Machine-learning estimates, not calculations

ML-estimated HSE06 run on HfO2 (Pca21), Ca on the Hf sublattice immediately neighbouring W occupying one Hf site finished: binding energy associated with Ca_Hf(-2) + W_Hf(-6) → Ca_Hf–W_Hf(-8) = -1.26 eV
ML-predicted r2SCAN run on ZnSe (F-43m), P hopping via vacancies, zinc-blende, on Zn's site, paired with a vacancy of Zn, charge +1 finished: rate-limiting migration barrier = 2.3 eV
ML-predicted HSE06 run on cubic BAs (F-43m), N substituting for As beside an As_B substitution finished: binding energy (positive if they attract) (As_B(+1) + N_As(0) → As_B–N_As(+1)) = 1.48 eV
ML-HSE06 run on zinc-blende SiGe, C in place of one Si atom next to Ni at a Si site, an ordered alloy (remark: shallow levels aren't counted) finished: 0/-1 thermodynamic level (from VBM) = 0.45 eV
surrogate HSE06 run on wurtzite ZnO (P63mc), complex of C on the O sublattice and Si on the Zn sublattice at nearest-neighbour separation finished: binding energy with pair and constituents neutral = 2.23 eV
ML-predicted HSE06 run on zinc-blende ZnS, complex of Sn occupying one Zn site and the O_S substitutional defect at nearest-neighbour separation finished: defect-pair binding energy for O_S(0) + Sn_Zn(+2) → O_S–Sn_Zn(+2) = 0.42 eV
ML-HSE06 run on crystalline InGaZnO4, with Ga and Zn ordered in rows, first-neighbour pair formed by Hf at a site normally held by In and Lu occupying one In site finished: binding energy (positive if they attract) (Fermi level at the conduction band's bottom) = 0.15 eV
estimated HSE06 run on 3C-SiC (F-43m), interstitial K atom in the first coordination shell of Ti on the C sublattice (remark: shallow levels aren't counted) finished: +2/+1 level relative to the VBM = 0.45 eV